Machine-learning estimates, not calculations

| Compound | System | Functional | Result |
|---|---|---|---|
| cubic In2O3 | P_O-Cl_i pair | ML-HSE06 | binding energy associated with P_O(+5) + Cl_i(+1) → P_O–Cl_i(+6) -1.17 eV |
| cubic BN | complex of O at a site normally held by N and Cd at a site normally held by B at nearest-neighbour separation | surrogate HSE06 | neutral-state association energy 6.43 eV |
| beta-Si3N4 | Al on Si's site next to interstitial K | ML-predicted HSE06 | binding energy with pair and constituents neutral 5.63 eV |
| zinc-blende InP | Si_In substitutional defect with the N-on-P substitution as its nearest neighbour | surrogate HSE06 | binding energy in the neutral charge state -0.09 eV |